Machine-learning estimates, not calculations

We ran surrogate r²SCAN+rVV10 on ScPd3 (110) [Pm-3m] covered by ErSb (100) [Fm-3m] and found that its work of separation is 2.4 J/m².

When C2/m NbSb2(20-1) on P63/mmc Os(0001) is calculated with surrogate r²SCAN+rVV10, the work of separation is 2.9 J/m².

When P63/mmc Tb(10-10) on P-6m2 MoC(11-20) is calculated with surrogate r²SCAN+rVV10, the work of separation is 3.8 J/m².

We ran surrogate r²SCAN+rVV10 on Fm-3m VH2(110) on R-3m Sr3P2O8(01-12) (remark: this method failed a lab check: work of separation) and found that its work of separation is 1.2 J/m².

When Pd (100) [Fm-3m] covered by TiB (001) [Pnma] is calculated with surrogate r²SCAN+rVV10, the work of separation is 4.9 J/m².

We ran surrogate r²SCAN+rVV10 on Mg2SiO4 (101) [Pnma] covered by PrHg (110) [Pm-3m] (remark: this method failed a lab check: work of separation) and found that its work of separation is 1.5 J/m².

When CoSi (111) [P213] covered by RuAl (110) [Pm-3m] is calculated with surrogate r²SCAN+rVV10, the work of separation is 4.2 J/m².

When YAg (110) [Pm-3m] covered by Mo3Ge (100) [Pm-3n] is calculated with surrogate r²SCAN+rVV10, the work of separation is 2.9 J/m².